## LaSi on SiGe(001)
ML-r²SCAN results
interface energy: 0.36 J/m²

## GdTaO4(11-1) with a Ta2N(10-10) overlayer
ML-r2SCAN+rVV10 with HSE06 band edges results
remark: this method failed a lab check; 4f levels left out
electron barrier: 1.25 eV